# Values estimated by a neural network for possibly hypothetical materials

We ran ML-HSE06 on In_{Mg} in olivine-type Mg2GeS4 (remark: further charges may be stable) and found that its (0/1-) charge transition level above the VBM is 2.85 eV.
We ran ML-r2SCAN with HSE06 band edges on C_{O} in yttrium oxide (Y2O3) in P-3m1 (remark: further charges may be stable) and found that its (0/1-) charge transition level above the VBM is 2.89 eV.
When Pm on H's site in C14H16O3 in P21/m is calculated with ML-r2SCAN with HSE06 band edges (remark: further charges may be stable; 4f levels left out), the (0/1-) charge transition level above the VBM is 3.54 eV.
When Va_{N} in Na2CN2 in I4/mmm is calculated with ML-r2SCAN with HSE06 band edges (remark: further charges may be stable), the (0/1-) charge transition level above the VBM is 4.32 eV.
When N_{S} in Y2O2S in P-3m1 is calculated with ML-HSE06 (remark: further charges may be stable), the (0/1-) charge transition level above the VBM is 1.50 eV.
We ran ML-HSE06 on Pd_{Tl} in thallium strontium niobium sulfide (TlSrNbS4) in P2_1/m (remark: further charges may be stable) and found that its (0/1-) charge transition level above the VBM is 1.59 eV.
When H_{i} in strontium tungsten oxide (Sr3WO6) in P2_1/c is calculated with ML-DD-RSH-CAM (remark: further charges may be stable), the (0/1-) charge transition level above the VBM is 5.51 eV.
We ran ML-HSE06 on B_{O} in gold scandium oxide (Au3ScO6) in P-1 (remark: further charges may be stable) and found that its (0/1-) charge transition level above the VBM is 1.74 eV.
We ran ML-r2SCAN with HSE06 band edges on Ni_{Be} in ordered BeTe0.5Se0.5 in I-42d (remark: further charges may be stable) and found that its (0/1-) charge transition level above the VBM is 1.68 eV.
When Ag_{Ge} in post-titanite CaGe2O5 is calculated with ML-r2SCAN with HSE06 band edges (remark: further charges may be stable), the (0/1-) charge transition level above the VBM is 2.23 eV.
We ran ML-DD-RSH-CAM on Va_{Sr} in strontium platinum tungsten oxide (Sr4PtW2O10) in P-3m1 (remark: further charges may be stable) and found that its (0/1-) charge transition level above the VBM is 0.59 eV.
We ran ML-r2SCAN with HSE06 band edges on C_{Bi} in BGO (Bi4Ge3O12) (remark: further charges may be stable) and found that its (0/1-) charge transition level above the VBM is 2.40 eV.
We ran ML-r2SCAN with HSE06 band edges on Va_{F} in rubidium gold fluoride (RbAu2F7) in C2/c (remark: further charges may be stable) and found that its (0/1-) charge transition level above the VBM is 3.35 eV.
When N_{Te} in ruthenium telluride (RuTe2) in Pbcm is calculated with ML-r2SCAN+rVV10 with HSE06 band edges (remark: further charges may be stable), the (0/1-) charge transition level above the VBM is 0.52 eV.
When Te_{Zn} in Zn3TeO2 in Cc is calculated with ML-r2SCAN+rVV10 with HSE06 band edges (remark: further charges may be stable), the (0/1-) charge transition level above the VBM is 1.40 eV.
We ran ML-DD-RSH-CAM on S_{Se} in Se in P3_121 (remark: further charges may be stable) and found that its (0/1-) charge transition level above the VBM is 1.44 eV.